Machine-learning estimates (not first-principles results).

ML-HSE06+SOC predicts that the In0.6875Al0.3125Sb–GaSb heterointerface (substrate: InSb(110)) (remark: this method failed a lab check) has a hole barrier from the first layer into the second of -0.30 eV.

ML-HSE06+SOC gives the In0.1875Al0.8125As0.375Sb0.625–Zn0.3125Cd0.6875Se heterointerface (substrate: InP(001)) (remark: this method failed a lab check) a hole barrier from the first layer into the second of 1.17 eV.

ML-HSE06+SOC predicts that the GaAs0.625P0.1875Sb0.1875–AlAs0.6875P0.3125 heterointerface (substrate: In0.1875Ga0.8125P(110)) (remark: this method failed a lab check) has a hole barrier from the first layer into the second of 1.04 eV.

ML-HSE06+SOC predicts that the Zn0.25Cd0.75Se–ZnTe heterointerface (substrate: InP(110)) (remark: this method failed a lab check) has a hole barrier from the first layer into the second of -0.93 eV.